# Neural-network predictions for known or invented materials

[ML-r2SCAN shifted to the HSE06 gap] AgO4SnY in No. 9: ideal PCE at 0.5 μm absorber thickness (direct transitions only) = 2.6 %
[ML-r2SCAN+rVV10] Ba5Bi4La in No. 12: Im ε_inter at ħω = 5 eV = 6.19